Rough figures, taken from calculations and perturbed at random.

Approximate r²SCAN predicts the unrelaxed work of separation for the crystalline HfYN₂/amorphous hafnium oxide interface, with 2 interfacial O atoms per nm² (remark: a learned potential made the glass) to be about 4.31 J/m².
We report the approximate r²SCAN migration barrier (within the (0 0 1) plane) for Ni migration by the interstitial mechanism in BeO (P63mc, wurtzite, charge 0) as 0.07 eV.
The approximate r²SCAN value of the upper bound on the migration barrier (in all three dimensions) for B migration by the interstitial mechanism in SnO2 (P42/mnm, rutile, charge +3) is about 2.32 eV.
The approximate r²SCAN (VASP, relaxed, k points: 4, spin orbit: False) data give the shift of the electron barrier for the antimony impurity occupying silicon site 1 in plane 3, surrounded by 4 Si, at an amorphous Ni₀.₅₀Si₀.₅₀ contact on silicon (sample 3) as about -0.98 eV.
The table lists the approximate r²SCAN lowest energy found relative to the nearest pair (charge +3, 3.57 Å apart) for F on O's site next to a vacancy of O in rhombohedral LaAlO3 (R-3c) as about 0.0 eV.
Here the conduction offset (film less substrate) for the silver gallium telluride (103)/hexagonal molybdenum disulfide (0001) heterointerface is given by approximate r²SCAN+rVV10 with HSE06 band edges as 0.1 eV.
For the (V_Ga–In_Ga) defect complex in beta-Ga₂O₃ (remark: In_Ga–v_Ga can rearrange into a lower defect; v_Ga can rearrange into a lower defect), the approximate HSE06 binding energy (positive if they attract) (between neutral defects) is -0.20 eV.
Entry for R-3m PdCoO2(01-12) on F-43m BP(111)B (remark: this method failed a lab check: a barrier's change between two metals on one substrate): approximate r²SCAN+rVV10 with HSE06 band edges electron barrier = 1.64 eV.
